orthorhombic ZrPtGe (001)/cubic Mg₃NF₃ (100) interface / ML-r²SCAN+rVV10 with HSE06 band edges (remark: this method failed a lab check) / Φ_Bn: 2.45 eV
tetragonal Sn (101)/orthorhombic Ag₂GeO₃ (001) interface / ML-r²SCAN+rVV10 with HSE06 band edges (remark: this method failed a lab check) / Φ_Bn: -0.02 eV
cubic Ti₃AlN (100)/cubic BAs (110) interface / ML-r²SCAN+rVV10 with HSE06 band edges (remark: this method failed a lab check) / Φ_Bn: 1.26 eV
P-6m2 NbN(10-10) on I4/mcm KInTe2(110) / ML-r²SCAN+rVV10 with HSE06 band edges (remark: this method failed a lab check) / Φ_Bn: 1.53 eV
cubic Au (111)/trigonal TiS₂ (0001) interface / ML-r²SCAN+rVV10 with HSE06 band edges (remark: this method failed a lab check) / Φ_Bn: 0.23 eV
hexagonal Re (10-11)/hexagonal BeO (10-10) interface / ML-r²SCAN+rVV10 with HSE06 band edges (remark: this method failed a lab check) / Φ_Bn: 5.04 eV
Im-3m Ta(100) on Fm-3m NaCl(100) / ML-r²SCAN+rVV10 with HSE06 band edges (remark: this method failed a lab check) / Φ_Bn: 1.12 eV
tetragonal RuO₂ (101)/hexagonal MoSe₂ (0001) interface / ML-r²SCAN+rVV10 with HSE06 band edges (remark: this method failed a lab check) / Φ_Bn: 0.91 eV
tetragonal TaO₂ (101)/orthorhombic SiS₂ (010) interface / ML-r²SCAN+rVV10 with HSE06 band edges (remark: this method failed a lab check) / Φ_Bn: 0.74 eV
cubic NdHg (110)/rhombohedral AgInO₂ (01-12) interface / ML-r²SCAN+rVV10 with HSE06 band edges (remark: this method failed a lab check; 4f levels left out) / Φ_Bn: -0.28 eV
hexagonal Lu (10-10)/cubic Lu₂Ti₂O₇ (110) interface / ML-r²SCAN+rVV10 with HSE06 band edges (remark: this method failed a lab check) / Φ_Bn: 0.45 eV
cubic YPd₃ (100)/hexagonal AlN (10-10) interface, fit 4 / ML-r²SCAN+rVV10 with HSE06 band edges (remark: this method failed a lab check) / Φ_Bn: 3.12 eV